Approximate values: calculated results with some random noise added.

The approximate DFT-r2SCAN result for the impurity-vacancy binding energy (positive for attraction) of diffusion of Nb-site Mn via Nb vacancies in Nb (Im3̄m, bcc) is about 0.23 eV.
For P_Ge or P_Si at the Si₀.₅Ge₀.₅/Si(111) interface (areal density 1.95 × 10¹⁴ cm⁻²) (remark: the alloy is an ordered stand-in), the E(Si site, 2nd atomic layer of Si) − E(main interface site) expected from approximate DFT-HSE06 is 0.0 eV.
Approximate DFT-r2SCAN puts the unrelaxed work of adhesion for VZr on amorphous HfO2 (remark: a learned potential made the glass) at about 4.02 J m⁻².
For a system consisting of the Zr–H complex (Zr_Al–Hᵢ) in sapphire (Al₂O₃), the approximate DFT-HSE06 E_bind for neutral pair from neutral constituents (positive if bound) is 3.36 eV.
Approximate DFT-r2SCAN predicts the E_bind for (Al_Si-Al_Si)[-1] formed from Al_Si[-1] + Al_Si[0] (positive if bound) for Al on Si's site next to Al on Si's site in beta-Si3N4 (P63/m) to be 0.19 eV.
With exchange and correlation described by approximate HSE06+SOC, the valence-band edge of Ge₀.₉₆₈₇₅Sn₀.₀₃₁₂₅ above that of ZnSe for the GeSn (Sn fraction 0.03125)/ZnSe heterojunction grown on Ge(110) is 1.58 eV.
